β-NaBH4 [P42/nmc]
functional: ML-r2SCAN+rVV10
effective mass of electrons: 0.7 m_e